Machine-learning estimates for materials that may not exist (not calculations)

ML-HSE06+SOC gives the interface of InxGa1−xAs (x = 0.75) with InP, pseudomorphic on InAs(001) (remark: this method failed a lab check) an electron barrier from the first layer into the second of 0.46 eV.

ML-r2SCAN meta-GGA gives a (01-18)-oriented surface of zirconium titanium nitride Zr2TiN (R-3m) a work function of 3.45 eV.

ML-r2SCAN meta-GGA gives the barium copper zinc phosphide Ba3Cu2Zn2P4 (P-3m1) a formation energy of -0.85 eV/atom.

ML-HSE06+SOC predicts that the interface of In0.1875Al0.625Ga0.1875Sb with In0.25Al0.75As0.375Sb0.625, pseudomorphic on InAs(001) (remark: this method failed a lab check) has an electron barrier from the first layer into the second of -0.09 eV.

ML-r2SCAN+rVV10 gives the indium copper selenide InCuSe (Pnma) a hole mass of 0.43 m_e.

ML-r2SCAN+rVV10 predicts that the (001) surface of Cs2P2Cl (C2/m) has a work function of 2.09 eV.

ML-r2SCAN meta-GGA predicts that a (210)-oriented surface of Mn-Ru-Ta compound MnRuTa (F-43m) has a surface energy of 2.57 J/m2.

ML-r2SCAN with HSE06 band edges gives a film of LaRh2 on Si(110) (remark: this method failed a lab check) an electron barrier of 0.58 eV.

ML-r2SCAN meta-GGA predicts that the yttrium nickel boride YNi12B6 (R-3m) has a phonon-limited resistivity at 300 K of 25.1 μΩ cm.

ML-r2SCAN meta-GGA predicts that the thallium gold oxide Tl2AuO3 (Cmcm) has a shear modulus of 15.3 GPa.

ML-HSE06 hybrid DFT gives a (101)-oriented surface of sodium barium fluoride NaBaF3 (Pnma) (from the bulk band edges) an ionization energy of 8.44 eV.

ML-r2SCAN+rVV10 predicts that a (110)-oriented surface of Mg4STe3 (Pmn21) (from the bulk band edges) has an ionization energy of 6.24 eV.

ML-r2SCAN+rVV10 predicts that F-43m BAs(110) on Imm2 Cu2SnTe3(121) (remark: this method failed a lab check) has a work of separation of 0.91 J/m².

ML-r2SCAN meta-GGA gives GaZr/ZrO2 (remark: a learned potential made the glass; this method failed a lab check) an effective work function of 3.81 eV.

ML-r2SCAN meta-GGA gives AsMo5Si2 (I4/mcm) a phonon-limited resistivity at 300 K of 60 μΩ cm.

ML-r2SCAN meta-GGA predicts that the calcium cobalt gold germanide Ca2CoAu3Ge4 (P-4m2) has a bulk modulus of 87 GPa.

ML-r2SCAN meta-GGA gives the scandium niobium indium oxide Sc3Nb2In3O14 (C2221) a mean lattice thermal conductivity with one isotope of each element at 300 K by the Boltzmann equation in r2SCAN of 1.86 W/(m K).

ML-r2SCAN meta-GGA gives Ge2P10Pt4Yb (C2/m) a shear modulus of 86 GPa.

ML-r2SCAN meta-GGA gives the thallium tin oxide Tl2Sn2O7 (Fd-3m) a predicted band gap of 0.36 eV.

ML-r2SCAN meta-GGA gives the Ho-Pd-Ir compound HoPdIr (Pnma) a phonon-limited resistivity at 300 K of 40.8 μΩ cm.

ML-r2SCAN meta-GGA predicts that Li2Fe2GeO6 (C2/m) has a bulk modulus of 114 GPa.

ML-r2SCAN+rVV10 gives AsBa4Sb (P4/mmm) a plasma frequency of 2.19 eV.

ML-r2SCAN meta-GGA gives O2Rb6Se3Te3V2 (Pnma) a predicted band gap of 1.43 eV.

ML-r2SCAN+U predicts that the gadolinium zinc zirconium oxide Gd2ZnZrO6 (P21/c) has a shear modulus of 67 GPa.